Surrogate-model predictions

Q: What does ML-HSE06 give for the first-neighbour pair formed by the Mg-on-Si substitution and substitutional As on the Si site in SiGe, ordered as zinc blende (the real alloy is random)?
A: The fixed-charge binding energy (q = -1) is 0.63 eV.

Q: What does ML-predicted HSE06 give for copper replacing a silicon atom next to zirconium on the silicon site in low quartz (SiO2)?
A: The charge-neutral pair binding energy is 0.76 eV.

Task: estimate the ML-estimated HSE06 result for a complex of Hf in place of one Zr atom and a Te atom occupying an O site in monoclinic ZrO2.
Answer: energy released by the reaction Hf_Zr(0) + Te_O(-2) → Hf_Zr–Te_O(-2) 0.26 eV

Q: What does estimated HSE06 give for a complex of arsenic substituting for hafnium and substitutional scandium on the hafnium sublattice in monoclinic HfO2?
A: The reaction energy gain for As_Hf(-3) + Sc_Hf(-1) → As_Hf–Sc_Hf(-4) is -0.44 eV.

Task: estimate the surrogate HSE06 result for S substituting for O next to substitutional Ca on the La site in hexagonal La2O3 in P-3m1 (remark: shallow levels aren't counted).
Answer: transition level below conduction band (+5/+3) 3.99 eV

Task: estimate the ML-HSE06 result for aluminum substituting for germanium next to tungsten at a germanium site in α-quartz GeO2 in P3121.
Answer: association energy for Al_Ge(-1) + W_Ge(0) → Al_Ge–W_Ge(-1) 0.13 eV

Q: What does ML-estimated HSE06 give for the W_Se-F_i complex in bulk 2H-WSe2?
A: The binding energy (positive if they attract) (W_Se(0) + F_i(-1) + h⁺ → W_Se–F_i(0)) is 0.21 eV.

Q: What does surrogate HSE06 give for lithium on the gallium site paired with a nitrogen atom at an interstitial site in wurtzite GaN (remark: shallow levels aren't counted)?
A: The energy of the +1/0 transition above the valence band top is 1.39 eV.

Q: What does ML-r2SCAN give for Ta_Ti + V_Ti complex in the -3 charge state in TiO2 (rutile)?
A: The activation energy for migration is 2.42 eV.

Q: What does ML-estimated HSE06 give for the Hf_C-Sc_Si complex in 4H-SiC?
A: The binding energy (positive if they attract) (Hf_C(+2) + Sc_Si(0) → Hf_C–Sc_Si(+2)) is 1.85 eV.

Task: estimate the ML-HSE06 result for B on Al's site next to Ti on Al's site in rhombohedral LaAlO3 (remark: shallow levels aren't counted).
Answer: +2/+1 level, VBM-referenced 0.41 eV

Task: estimate the ML-predicted HSE06 result for a nearest-neighbor pair of an extra, interstitial oxygen atom and indium on the gallium site in zinc-blende GaSb.
Answer: binding energy associated with In_Ga(0) + O_i(0) → In_Ga–O_i(0) -0.03 eV